ML-r2SCAN and r2SCAN+rVV10 predicts that Rb2PaUSe6 (Fm-3m) has a static dielectric constant κ of 31.9. ML-r2SCAN predicts that BaLa4Cu5O12 (P4/m) has a static dielectric constant κ of 23.5. ML-r2SCAN predicts that K2Ba2CaO4 (Cm) has a static dielectric constant κ of 14.1. ML-r2SCAN predicts that NaBe4NbO7 (P63mc) has a static dielectric constant κ of 14.1. ML-r2SCAN gives DyCd2Bi2BrO6 (C2/m) a static dielectric constant κ of 18.5. ML-r2SCAN+U, with HSE06's ε∞ gives Fe6MnO8 (Fm-3m) a static dielectric constant κ of 15.1. ML-r2SCAN+U and HSE06 gives NiVO3 (P-1) a static dielectric constant κ of 17.0. ML-r2SCAN gives Rb2RaTePt2O8 (Cm) a static dielectric constant κ of 10.8. ML-r2SCAN predicts that Fr12Ca3Mg11F40 (Pnma) has a static dielectric constant κ of 8.5. ML-r2SCANh predicts that Ca2InS4 (P-1) has a static dielectric constant κ of 11.2. ML-r2SCAN+U, with HSE06's ε∞ gives MgTa2O6 (P321) a static dielectric constant κ of 33.6. ML-r2SCAN+U and HSE06 predicts that K2V8O21 (P-42m) has a static dielectric constant κ of 25.0. ML-r2SCAN gives SbO2F (Cc) a static dielectric constant κ of 11.5. ML-r2SCAN and r2SCAN+rVV10 predicts that GeS2 (Fdd2) has a static dielectric constant κ of 7.2. ML-r2SCAN+rVV10 predicts that DySbTe3 (R3m) has a static dielectric constant κ of 43.6. ML-r2SCAN+U and HSE06 gives Ni10Te9C6O10 (R3) a static dielectric constant κ of 10.5. ML-r2SCAN and r2SCAN+rVV10 predicts that NaH2NbO4·H2O (P2_1/m) has a static dielectric constant κ of 7.9. ML-r2SCAN+U and HSE06 predicts that Rb4Ni2O5 (I4/m) has a static dielectric constant κ of 8.4. ML-r2SCAN and r2SCAN+rVV10 predicts that HgSiSe (Pmn2_1) has a static dielectric constant κ of 14.0. ML-r2SCAN+U, with HSE06's ε∞ predicts that CsPuNp7Ag7O32 (P4mm) has a static dielectric constant κ of 13.0. ML-r2SCAN and r2SCAN+rVV10 gives RbCa6MgInAs6 (C2/m) a static dielectric constant κ of 16.1. ML-r2SCAN predicts that Ca3PN (C2) has a static dielectric constant κ of 20.5. ML-r2SCAN gives Na3LiTeO5 (P-1) a static dielectric constant κ of 9.1. ML-r2SCAN gives Sr10Mg2Al2P3N7 (P21) a static dielectric constant κ of 17.7.